Rough figures, taken from calculations and perturbed at random

| Crystal | Case | Functional | Remark | Result |
|---|---|---|---|---|
| bulk 2H-WSe2 | +1 state of interstitial Cr atoms, unpaired electrons: 5 | approximate r2SCAN | - | migration barrier (within the (0 0 1) plane) 0.61 eV |
| baddeleyite-type HfO2 | S replacing an O atom next to Ta substituting for Hf | approximate HSE06 | a level of S_O–Ta_Hf may be missing | location of ε(0/-1) above the valence band edge 4.64 eV |
| C-type Y2O3 | Ge on Y's site next to interstitial H | approximate HSE06 | - | E(+2/0) − E_VBM 3.38 eV |
| hexagonal La2O3 | Al substituting for La in the first coordination shell of the H_i defect | approximate HSE06 | - | location of ε(+1/-1) above the valence band edge 3.62 eV |
| wurtzite AlN | Sc in place of one Al atom next to a missing N atom | approximate HSE06 | - | energy released by the reaction Sc_Al(0) + v_N(+1) → Sc_Al–v_N(+1) 0.57 eV |
| zinc-blende GaP | complex of a N atom occupying a P site and N in place of one P atom | approximate HSE06 | - | energy released by the reaction N_P(0) + N_P(0) → N_P–N_P(0) -0.11 eV |
| β-SiC | B on C's site next to B on Si's site | approximate HSE06 | - | binding energy evaluated at the conduction band's bottom -0.48 eV |
| garnet Y3Al5O12 | Ge on interstitial sites carrying total charge +2 | approximate r2SCAN | - | activation energy for migration (along [1 1 -1]) 1 eV |